Estimates, from a fitted model

# ML-estimated stiffness coefficient C12 [GPa]; ML-estimated Debye temperature [kelvin]; ML-estimated enthalpy of formation [eV/atom]; ML-estimated bulk modulus [gigapascals]; ML-estimated thermal conductivity k [W/(m K)]
V0.1Nb0.9C0.87 = 135, 710, -0.69, 281, 28.8
Al0.8Co6.1304Cu0.1896W0.88 = 168, 468, -0.10, 213, 18.4
Zn0.0095Fe0.9405O = 125, 450, -1.44, 155, 5.9
Ca2.99Mg0.01Fe1.97Al0.03Si3O12 = 89, 726, -2.99, 156, 7.4
Si0.96Sn0.04 = 57, 570, -0.02, 91, 36.1
Ni2MnFe = 125, 405, -0.14, 139, 69
In0.752Sn0.048Co6.32W0.88 = 149, 372, 0.02, 191, 13.4
Dy0.3Sm0.7 (Im-3m) = 26.3, 162, -0.02, 38.0, 7.2
SrNaF3 = 27.9, 391, -3.70, 55, 2.86
Zr0.4Mo0.6 = 138, 333, -0.10, 183, 37.4
aluminium monoselenide (AlSe) = 28.4, 243, -0.98, 30.1, 14.3
Ni0.9Sn0.1 (No. 227) = 132, 391, -0.11, 183, 49.6
V0.7Cr0.3 = 140, 433, -0.03, 187, 40.0
W0.8Nb0.2 = 192, 362, -0.06, 284, 127
CeSe1.4S0.6 = 35.4, 256, -1.97, 73, 1.30
Sc0.85Li0.15 = 35.6, 342, -0.06, 48.6, 16.7
ZnFe (Pm-3m) = 98, 368, -0.03, 118, 40.7
Hf0.66Y0.34O1.909 = 109, 476, -3.89, 174, 2.99
CrCoZr = 109, 360, -0.21, 155, 10.9
Ni4RhSiB2 = 197, 417, -0.43, 228, 15.3
ScMg0.4Zn1.6 = 49.4, 363, -0.39, 79, 22.4
Ag0.9Ge0.1 = 74, 200, 0.02, 97, 63
AgBa6IN3Cl3 = 27.4, 174, -1.63, 36.9, 0.77
cesium hexabromoselenate(IV) (Cs2SeBr6) = 10.0, 125, -1.08, 14.1, 0.498